Surrogate-model predictions

a TaSb<sub>2</sub> (10-1)/Cr (111) junction was studied in ML-predicted r²SCAN+rVV10, where its ideal work of separation equals 2.83 J m⁻².

Within ML-predicted r²SCAN+rVV10, an AuSn<sub>4</sub> (010)/YPo (100) junction is found to have an ideal work of separation of 1.26 J m⁻².

Within ML-predicted r²SCAN+rVV10, a cubic GeTe (111)/RbDyO<sub>2</sub> (0001) junction is found to have an ideal work of separation of 0.37 J m⁻².

Within ML-predicted r²SCAN+rVV10, a Pb (100)/V<sub>2</sub>MoO<sub>8</sub> (010) junction (remark: this method failed a lab check: work of separation) is found to have an ideal work of separation of 1.02 J m⁻².

Al(001) on NaTaO3(120) (orthorhombic perovskite structure) was studied in ML-predicted r²SCAN+rVV10 (remark: this method failed a lab check: a work of adhesion's change between two substrates), where its ideal work of separation equals 0.67 J m⁻².

Fd-3m LiZn(110) on Fm-3m SrF2(110) was studied in ML-predicted r²SCAN+rVV10 (remark: this method failed a lab check: work of separation), where its ideal work of separation equals 1.08 J m⁻².

a BaMg<sub>2</sub>As<sub>2</sub> (0001)/Sr<sub>3</sub>P<sub>2</sub>O<sub>8</sub> (0001) junction was studied in ML-predicted r²SCAN+rVV10, where its ideal work of separation equals 0.65 J m⁻².

a VN (100)/ZnIn<sub>2</sub>Se<sub>4</sub> (100) junction was studied in ML-predicted r²SCAN+rVV10 (remark: this method failed a lab check: work of separation), where its ideal work of separation equals 0.54 J m⁻².